# Predictions of a model fitted to DFT for real and hypothetical materials

We ran ML-DFT (PBEsol) on MnAs (Pnma, #62) and found that its resistivity at 300 K is 50 μΩ cm. We ran ML-r2SCAN meta-GGA on LaCu2Ge2 (I4/mmm, #139) and found that its resistivity at 300 K is 15.3 μΩ cm.